Formula  Space group  Case  Functional  Remark  Result
Ba$_{2}$Ge  Pnma, no. 62  In$_{Ba}$ defect  ML-r²SCAN with HSE06 band edges  further charges may be stable  (0/+) level relative to the valence band maximum 0.23 eV
Ac$_{2}$NiS$_{4}$O$_{16}$  C2/c, no. 15  -  ML-r²SCAN+U and HSE06  -  ε(0) 7.5
GaYCaBr$_{6}$  P$\bar{3}$1c, no. 163  -  ML-r²SCAN+rVV10  -  ΔH$_{f}$ -1.83 eV per atom
Zn$_{6}$Mg$_{2}$N  Fm$\bar{3}$m, no. 225  -  ML-DFT-r2SCAN  -  shear modulus G 32.1 GPa
BiLa$_{8}$Sb$_{5}$  I$\bar{4}$, no. 82  -  ML-DFT-r2SCAN  -  resistivity ρ at 300 K 160 μΩ cm
Cu$_{3}$Se$_{2}$ on top of InP (100)  -  -  ML-DFT-r2SCAN  -  interfacial energy per unit area (γ$_{int}$) 0.26 J/m²
K6AsP  P-6m2  -  ML-r²SCAN+rVV10  -  valence-band hole effective mass 4.0 mₑ
PtSe$_{2}$ (0001)/RbLaO$_{2}$ (10$\bar{1}$4), lattice match 2  -  -  ML-r²SCAN+rVV10  this method failed a lab check  work of separation W$_{sep}$ 0.39 J/m²